Approximate values: calculated results with some random noise added.

The table lists the approximate HSE06 shift of the band offsets (GaAs less Ge) for S_Ge at the GaAs/Ge(001) heterointerface (1.55×10¹⁴ per cm²) as about 0.43 eV.
Going by approximate HSE06, the shift of the band offsets (In0.5Ga0.5As less InP) for the B-on-Ga or B-on-In substitutional defect at the interface of In<sub>0.5</sub>Ga<sub>0.5</sub>As on (001) InP (1.43×10¹⁴ per cm²) should be 0.01 eV.
Question: For the Sc-on-Al or Sc-on-Ga substitutional defect at the interface of Al<sub>0.25</sub>Ga<sub>0.75</sub>As on (001) GaAs (0.78×10¹⁴ per cm²), what is the shift of the band offsets (Al0.25Ga0.75As less GaAs) in approximate r²SCAN? Answer: about 0.01 eV.
[approximate r²SCAN] The shift of the band offsets (In0.5Al0.5P less In0.5Ga0.5P) for an interfacial B impurity occupying the Al, Ga or In site in the In<sub>0.5</sub>Al<sub>0.5</sub>P-on-In<sub>0.5</sub>Ga<sub>0.5</sub>P(001) heterostructure (0.78×10¹⁴ per cm²) is 0.00 eV.
With exchange and correlation described by approximate r²SCAN, the shift of the band offsets (Si0.5Ge0.5 less Si) for the Si<sub>0.5</sub>Ge<sub>0.5</sub>/Si(110) heterojunction with Sn on an interfacial Ge or Si site (1.19×10¹⁴ per cm²) (remark: the alloy is an ordered stand-in) is about 0.0 eV.
At the approximate HSE06 level, the shift of the band offsets (Al0.25Ga0.75N less GaN) for the Al<sub>0.25</sub>Ga<sub>0.75</sub>N/GaN(0001) heterojunction with an interfacial Te_N defect (2.85×10¹⁴ per cm²) is about 0.1 eV.
The shift of the band offsets (GaAs less Ge) for Sn_Ge at the GaAs/Ge(001) heterointerface (1.55×10¹⁴ per cm²), according to approximate r²SCAN, is about 0.00 eV.
The predicted shift of the band offsets (Si0.5Ge0.5 less Si) for the Si<sub>0.5</sub>Ge<sub>0.5</sub>/Si(110) heterojunction with C on an interfacial Ge or Si site (0.6×10¹⁴ per cm²) (remark: the alloy is an ordered stand-in), using approximate r²SCAN, is about 0.02 eV.
What does approximate r²SCAN give for the shift of the band offsets (AlAs less GaAs) of the AlAs/GaAs(001) heterojunction with an interfacial Bi_As defect (0.78×10¹⁴ per cm²)? about 0.0 eV.
Turning to Bi in place of As at the interface of AlAs on GaAs(001) (1.56×10¹⁴ per cm²), the approximate HSE06 shift of the band offsets (AlAs less GaAs) amounts to -0.01 eV.
For C_Ge or C_Si at the Si<sub>0.5</sub>Ge<sub>0.5</sub>/Ge(001) heterointerface (1.55×10¹⁴ per cm²) (remark: the alloy is an ordered stand-in), the shift of the band offsets (Si0.5Ge0.5 less Ge) expected from approximate HSE06 is about 0.0 eV.
For Sc in place of Ga or In at the interface of In0.5Ga0.5As on InP(001) (1.43×10¹⁴ per cm²), the approximate HSE06 shift of the band offsets (In0.5Ga0.5As less InP) is about 0.00 eV.
Evaluating the shift of the band offsets (In0.25Ga0.75N less GaN) for the Mn-on-Ga or Mn-on-In substitutional defect at the interface of In<sub>0.25</sub>Ga<sub>0.75</sub>N on (0001) GaN (2.85×10¹⁴ per cm²) (remark: a nearly equal site gives another shift) with approximate HSE06 gives 0.15 eV.
